compound, functional, remark, result
In0.4375Ga0.5625As/In0.125Al0.1875Ga0.6875As on InP(001), ML-HSE06 + spin-orbit coupling, this method failed a lab check, Ec(In0.125Al0.1875Ga0.6875As) - Ec(In0.4375Ga0.5625As) 0.29 eV
In0.4375Ga0.5625As/In0.1875Al0.8125As0.75Sb0.25 on GaAs(001), ML-HSE06 + spin-orbit coupling, this method failed a lab check, Ec(In0.1875Al0.8125As0.75Sb0.25) - Ec(In0.4375Ga0.5625As) 0.45 eV
"GaN/InxAl1−xN (x = 0.125) heterojunction, strained to Al0.5Ga0.5N (0001)", ML-HSE06 + spin-orbit coupling, this method failed a lab check, Ec(In0.125Al0.875N) - Ec(GaN) 0.60 eV
CdS0.375Se0.5625Te0.0625/GaSb on GaSb(001), ML-HSE06 + spin-orbit coupling, this method failed a lab check, Ec(GaSb) - Ec(CdS0.375Se0.5625Te0.0625) 0.60 eV
"Si1−xGex (x = 0.28125)/InxGa1−xP (x = 0.3125) heterojunction, strained to Si0.5Ge0.5 (001)", ML-HSE06 + spin-orbit coupling, this method failed a lab check, Ec(In0.3125Ga0.6875P) - Ec(Si0.71875Ge0.28125) 0.51 eV
"GaP1−xSbx (x = 0.75)/In0.625Al0.25Ga0.125As heterojunction, strained to InP (001)", ML-HSE06 + spin-orbit coupling, this method failed a lab check, Ec(In0.625Al0.25Ga0.125As) - Ec(GaP0.25Sb0.75) -0.55 eV
"Si1−xGex (x = 0.6875)/Si1−xSnx (x = 0.03125) heterojunction, strained to Si (001)", ML-HSE06 + spin-orbit coupling, this method failed a lab check, Ec(Si0.96875Sn0.03125) - Ec(Si0.3125Ge0.6875) -0.25 eV
InP0.5Sb0.5/InAs on GaSb(001), ML-HSE06 + spin-orbit coupling, this method failed a lab check, Ec(InAs) - Ec(InP0.5Sb0.5) -0.51 eV